At the ML-r2SCAN+rVV10 level, Rh(111) deposited on MgTiO₃(10−14) (ilmenite type) (remark: this method failed a lab check) shows an interface separation energy of 1.26 J/m². At the ML-r2SCAN+rVV10 level, Ca(111) on BeAl2O4(101) (olivine structure) (remark: this method failed a lab check) shows an interface separation energy of 1.58 J/m². According to ML-r2SCAN+rVV10, Cu3Au(111) on Ta2C(01−11) (anti-CdI2 structure) (remark: this method failed a lab check) has an interface separation energy of 3.22 J/m². According to ML-r2SCAN+rVV10, Ag(001) deposited on ZrSi(111) (FeB type) (remark: this method failed a lab check) has an interface separation energy of 2.11 J/m². According to ML-r2SCAN+rVV10, Cu(001) on LaOCl(001) (matlockite structure) (remark: this method failed a lab check) has an interface separation energy of 0.49 J/m². According to ML-r2SCAN+rVV10, Al(111) deposited on O-terminated PtCoO₂(01−11) (delafossite type) (remark: this method failed a lab check) has an interface separation energy of 3.03 J/m². At the ML-r2SCAN+rVV10 level, Ni(111) on TiO2-ended BaTiO3(001) (cubic perovskite structure) (remark: this method failed a lab check) shows an interface separation energy of 1.78 J/m². According to ML-r2SCAN+rVV10, TiAl(101) on ZnTiO3(0001) (ilmenite structure) (remark: this method failed a lab check) has an interface separation energy of 1.76 J/m². According to ML-r2SCAN+rVV10, Rh(111) deposited on CaF₂(110) (fluorite type) (remark: this method failed a lab check) has an interface separation energy of 0.62 J/m². According to ML-r2SCAN+rVV10, Pt(001) deposited on LaPO₄(001) (monazite type) (remark: this method failed a lab check) has an interface separation energy of 0.90 J/m². At the ML-r2SCAN+rVV10 level, Mg(0001) deposited on SiO₂(0001) (quartz structure) (remark: this method failed a lab check) shows an interface separation energy of 0.19 J/m². At the ML-r2SCAN+rVV10 level, TiAl(101) on LaInO3(001) (orthorhombic perovskite structure) (remark: this method failed a lab check) shows an interface separation energy of 2.79 J/m². At the ML-r2SCAN+rVV10 level, Ca(111) deposited on ZrSi₂(001) (C49 type) (remark: this method failed a lab check) shows an interface separation energy of 2.01 J/m². At the ML-r2SCAN+rVV10 level, Re(0001) deposited on PtCoO₂(01−12) (delafossite type) (remark: this method failed a lab check) shows an interface separation energy of 3.03 J/m². According to ML-r2SCAN+rVV10, Al(111) deposited on WO₃(−101) (monoclinic tungsten trioxide type) (remark: this method failed a lab check) has an interface separation energy of 1.14 J/m². At the ML-r2SCAN+rVV10 level, Al₃Sc(111) deposited on KBr(110) (rock salt type) (remark: this method failed a lab check) shows an interface separation energy of 0.38 J/m². At the ML-r2SCAN+rVV10 level, RuAl(110) deposited on MoO₂(010) (tugarinovite type) (remark: this method failed a lab check) shows an interface separation energy of 2.11 J/m². According to ML-r2SCAN+rVV10, Rh(111) deposited on VSi₂(11−21) (C40 type) (remark: this method failed a lab check) has an interface separation energy of 4.93 J/m². At the ML-r2SCAN+rVV10 level, Os(0001) on ScPO4(100) (zircon structure) (remark: this method failed a lab check) shows an interface separation energy of 0.86 J/m². At the ML-r2SCAN+rVV10 level, Sb(0001) deposited on CaMoO₄(112) (scheelite type) (remark: this method failed a lab check) shows an interface separation energy of 0.30 J/m². According to ML-r2SCAN+rVV10, Pt₃Sn(111) deposited on Ta₂O₅(100) (B-type pentoxide type) (remark: this method failed a lab check) has an interface separation energy of 0.83 J/m². According to ML-r2SCAN+rVV10, Nb(110) on Ta-ended TaN(0001) (ε-TaN structure) (remark: this method failed a lab check) has an interface separation energy of 5.54 J/m². At the ML-r2SCAN+rVV10 level, CuPd(110) on WO3(001) (monoclinic tungsten trioxide structure) (remark: this method failed a lab check) shows an interface separation energy of 0.74 J/m². At the ML-r2SCAN+rVV10 level, Fe(110) deposited on NaTaO₃(120) (orthorhombic perovskite type) (remark: this method failed a lab check) shows an interface separation energy of 1.42 J/m². At the ML-r2SCAN+rVV10 level, K(110) deposited on LaScO₃(100) (orthorhombic perovskite type) (remark: this method failed a lab check) shows an interface separation energy of 0.46 J/m². At the ML-r2SCAN+rVV10 level, V(110) deposited on TiSi(001) (FeB type) (remark: this method failed a lab check) shows an interface separation energy of 4.10 J/m². According to ML-r2SCAN+rVV10, Cr(110) deposited on B-terminated HfB₂(0001) (aluminium diboride type) (remark: this method failed a lab check) has an interface separation energy of 5.71 J/m². According to ML-r2SCAN+rVV10, Mg(0001) deposited on Zr-terminated CaZrO₃(010) (orthorhombic perovskite type) (remark: this method failed a lab check) has an interface separation energy of 0.90 J/m². According to ML-r2SCAN+rVV10, Ce(001) deposited on GaPO₄(01−12) (berlinite type) (remark: this method failed a lab check) has an interface separation energy of 2.34 J/m². At the ML-r2SCAN+rVV10 level, CuPd(110) deposited on OsB₂(110) (ruthenium diboride type) (remark: this method failed a lab check) shows an interface separation energy of 3.73 J/m². According to ML-r2SCAN+rVV10, Sb(0001) deposited on LiYF₄(101) (scheelite type) (remark: this method failed a lab check) has an interface separation energy of 0.19 J/m². At the ML-r2SCAN+rVV10 level, Ag(001) deposited on NbC(110) (rock salt type) (remark: this method failed a lab check) shows an interface separation energy of 2.40 J/m².